A fitted model's guesses for known or invented materials (not first-principles results):

[ML-r²SCAN] Ca₂Pd₄As₃Ge (No. 115): interband ε2 at 3 eV = 5.77
[ML-r²SCAN] Nb₁₀BIr (No. 8): interband ε2 at 3 eV = 18.9
[ML-r²SCAN] TaV₃W₄ (No. 47): interband ε2 at 3 eV = 20.1
[ML-r²SCAN] CaIn2 (P63/mmc): interband ε2 at 3 eV = 14.2
[ML-r²SCAN] Sc₃AsC (No. 221): interband ε2 at 3 eV = 10.2
[ML-r²SCAN] LaNi₆Zn₆ (No. 71): interband ε2 at 3 eV = 12.0
[ML-r²SCAN] La2Rh4Al3 (Cmce): interband ε2 at 3 eV = 15.9
[ML-r²SCAN] Ti₁₀Ge₇ (No. 162): interband ε2 at 3 eV = 13.4